{"compound": "SrxPb1−xTiO3 (x = 0.5)/KNbO3 interface, strained to KTaO3 (001)", "method": "an ML model of a dielectric-dependent hybrid + SOC", "remark": "this method failed a lab check", "CBM of KNbO3 relative to Sr0.5Pb0.5TiO3 [eV]": -0.60}